Calculated results with some random noise added

When the B_C-P_C complex in 4H-SiC is calculated with approximate HSE06, the CBM-referenced depth of ε(+1/0) is 2.9 eV.

We ran approximate HSE06 on P on Si's site next to Zn on Si's site in silicon and found that its transition level below conduction band (0/-1) is 0.11 eV.